{"compound": "Rb8LaNpSe4S3", "space_group": "P-1", "method": "ML-r2SCAN and r2SCAN+rVV10", "electronic permittivity": 3.9}
{"compound": "KNa(O2)3", "space_group": "P-1", "method": "ML-r2SCAN and PBEsol+U", "electronic permittivity": 3.6}
{"compound": "RhFeF5·2H2O", "space_group": "Imma", "method": "ML-r2SCAN+U and HSE06", "electronic permittivity": 2.5}
{"compound": "K2RhAgH6", "space_group": "I4/mmm", "method": "ML-r2SCAN", "electronic permittivity": 4.3}
{"compound": "InRhS3", "space_group": "Pnma", "method": "ML-r2SCAN", "electronic permittivity": 9}
{"compound": "SrRa5Ta2O2N6", "space_group": "P-1", "method": "ML-r2SCAN", "electronic permittivity": 5.2}
{"compound": "Cs3TaS4", "space_group": "I-43m", "method": "ML-HSE06", "electronic permittivity": 3.3}
{"compound": "AcGeS3", "space_group": "P2_1/c", "method": "ML-r2SCANh", "electronic permittivity": 5.5}
{"compound": "MgAu2O4", "space_group": "I4_1/a", "method": "ML-B3LYP", "electronic permittivity": 6.0}
{"compound": "Ga2TeSe", "space_group": "R3m", "method": "ML-r2SCAN", "electronic permittivity by r2SCAN": 7.9}
{"compound": "Hg2TeS2", "space_group": "Pnnm", "method": "ML-HSEsol", "electronic permittivity": 9}
{"compound": "C14H14Cl2Sn", "space_group": "C2/c", "method": "ML-r2SCAN", "electronic permittivity by r2SCAN": 3.0}
{"compound": "Li3CuAg4Te2S6", "space_group": "P-1", "method": "ML-HSE06", "electronic permittivity": 7.0}
{"compound": "Li2CoFeO4", "space_group": "R-3m", "method": "ML-r2SCAN+U and HSE06", "electronic permittivity": 4.8}
{"compound": "AgZn2GaSe4", "space_group": "I-42m", "method": "ML-r2SCAN", "electronic permittivity": 7.0}
{"compound": "YTa3O9", "space_group": "P1", "method": "ML-HSE06", "electronic permittivity": 4.6}
{"compound": "Mg4TiMo3O12", "space_group": "Cm", "method": "ML-r2SCAN", "electronic permittivity by r2SCAN": 5.5}
{"compound": "Na2VPN4", "space_group": "I-4", "method": "ML-HSE06", "electronic permittivity": 5.1}
{"compound": "Sc2Tl4O9", "space_group": "P-3c1", "method": "ML-HSE06", "electronic permittivity": 5.3}
{"compound": "Ag2MgSiSe4", "space_group": "Pmn2_1", "method": "ML-r2SCAN", "electronic permittivity by r2SCAN": 6.1}
{"compound": "SrCo3(CO3)4", "space_group": "R3", "method": "ML-HSE06", "electronic permittivity": 3.0}
{"compound": "Y3GaO6", "space_group": "Cmc21", "method": "ML-PBE0", "electronic permittivity": 3.6}
{"compound": "MgInAlO4", "space_group": "R3m", "method": "ML-r2SCAN", "electronic permittivity by r2SCAN": 3.4}
{"compound": "RbGe15Au7", "space_group": "P4_32_12", "method": "ML-r2SCANh", "electronic permittivity": 20}
{"compound": "CdS2", "space_group": "Pa-3", "method": "ML-r2SCAN", "electronic permittivity by r2SCAN": 6.7}
{"compound": "SrMoSiN4", "space_group": "Pca2_1", "method": "ML-r2SCAN", "electronic permittivity by r2SCAN": 5.2}
{"compound": "BeGa2SiAs4", "space_group": "Pc", "method": "ML-r2SCAN", "electronic permittivity by r2SCAN": 11}
{"compound": "MgZn2Se3", "space_group": "Cc", "method": "ML-B3LYP", "electronic permittivity": 5.3}
{"compound": "MnCuNiO3", "space_group": "P3m1", "method": "ML-HSE06", "electronic permittivity": 5.7}
{"compound": "Ni2TiO4", "space_group": "Pnma", "method": "ML-HSE06", "electronic permittivity": 4.5}
{"compound": "K12Y6Sc3PaSe26", "space_group": "Pmma", "method": "ML-r2SCAN", "electronic permittivity by r2SCAN": 5.7}
{"compound": "Hf4Mg3B2O14", "space_group": "P-1", "method": "ML-HSE06", "electronic permittivity": 3.6}